Estimates from a network trained on simulations for real and hypothetical materials.

compound	symmetry	functional	width of hyperbolic range [eV]
TiPd2Ta	Pmmn	ML-r2SCAN	0.000
monoclinic MgNiW2	P21	ML-r2SCAN	0.000
tetragonal Ag6ZnCo	P4/mmm	ML-r2SCAN	0.000
monoclinic Sc3CuAs3	C2/m	ML-r2SCAN	0.000
tetragonal TaCo8	I4/mmm	ML-r2SCAN	0.000
monoclinic Y2AuSi2	C2/m	ML-r2SCAN	0.000
SrAuSb	P-6m2	ML-r2SCAN+rVV10	0.000
tetragonal Zr3Mn2Rh	P4/mmm	ML-r2SCAN	0.000
Y2PtCuZn4	Amm2	ML-r2SCAN	0.000
rhombohedral NiCu2As	R3m	ML-r2SCAN	0.000
tetragonal CeNi2Si2	P4/nmm	ML-r2SCAN	0.000
rhombohedral CaZn3In4	R-3m	ML-r2SCAN	0.000